ML estimates:

Pr on Na's site in RbNa2BO3 (space group Pmmn) was studied in ML-DD-RSH-CAM (remark: further charges may be stable; 4f levels left out), where its transition level ε(0/+1) measured from the VBM equals 6.87 eV.

Within ML-r²SCAN with HSE06 band edges, N incorporated on the O sublattice in monoclinic lithium gallium tungsten oxide LiGaW2O8 (space group P2/c) (remark: further charges may be stable) is found to have a transition level ε(0/+1) measured from the VBM of 1.73 eV.

Se on Sb's site in KSbTeSe (space group P21/m) was studied in ML-DD-RSH-CAM (remark: further charges may be stable), where its transition level ε(0/+1) measured from the VBM equals 0.37 eV.

Within ML-DFT-HSE06, P incorporated on the Si sublattice in monoclinic ordered SiSe0.5S1.5 (space group Cm) (remark: further charges may be stable) is found to have a transition level ε(0/+1) measured from the VBM of 1.86 eV.

A Hg self-interstitial in hexagonal BeHg2TeSe2 (space group P6_3mc) was studied in ML-DFT-HSE06 (remark: further charges may be stable), where its transition level ε(0/+1) measured from the VBM equals 0.80 eV.

F incorporated on the S sublattice in tetragonal silver indium disulfide (space group I-42d) was studied in ML-r²SCAN with HSE06 band edges (remark: further charges may be stable), where its transition level ε(0/+1) measured from the VBM equals 1.42 eV.

Zn on O's site in CrO3 (space group Ama2) was studied in ML-r²SCAN+rVV10 with HSE06 band edges (remark: further charges may be stable), where its transition level ε(0/+1) measured from the VBM equals 2.44 eV.

Within ML-r²SCAN with HSE06 band edges, F on Se's site in RuMo2Se4 (space group P-1) (remark: further charges may be stable) is found to have a transition level ε(0/+1) measured from the VBM of 0.74 eV.

Interstitial Cu in MgBi6V4O20 (space group P-1) was studied in ML-r²SCAN with HSE06 band edges (remark: further charges may be stable), where its transition level ε(0/+1) measured from the VBM equals 2.91 eV.

Within ML-r²SCAN with HSE06 band edges, Li at an interstitial site in monoclinic magnesium molybdate (space group C2/m) (remark: further charges may be stable) is found to have a transition level ε(0/+1) measured from the VBM of 3.96 eV.

Within ML-r²SCAN with HSE06 band edges, P incorporated on the O sublattice in monoclinic BIBO (space group P2_1/c) (remark: further charges may be stable) is found to have a transition level ε(0/+1) measured from the VBM of 2.44 eV.

Sn incorporated on the Ga sublattice in hexagonal gallium monoarsenide (space group P6_3mc) was studied in ML-DFT-HSE06 (remark: further charges may be stable), where its transition level ε(0/+1) measured from the VBM equals 1.34 eV.